Formula & Space group & Theory & Mean sound speed [km/s] \\
\hline
Ba$_3$PuMn$_3$Co$_3$Ge$_6$Pd$_3$ & Pm & ML-DFT (r2SCAN) & 2.41 \\
BaGa$_2$Se$_4$ & I422 & ML-r2SCAN+rVV10 & 2.18 \\
Sr5Bi2Pd3 & P4332 & ML-DFT (r2SCAN) & 1.90 \\
Hf$_3$Mo$_3$Rh$_4$Au$_2$ & Cmcm & ML-DFT (r2SCAN) & 2.76 \\